Properties predicted by machine learning for materials that may not exist (not first-principles results):

- cobaltic oxide [Ia3̄], oxygen-site nitrogen: ML-HSE06 (remark: further charges may be stable) transition level ε(0/+) measured from the VBM 0.8 eV
- aluminum orthoborate [Cmcm]: ML-PBE0 E_f -2.8 eV/atom
- interface between YCu₂ and InGaAs₂(001): ML-r²SCAN specific interfacial energy -1.0 J/m2
- Au₆Cu₅Ga [P2/m]: ML-r²SCAN electrical resistivity at 300 K 6 μΩ·cm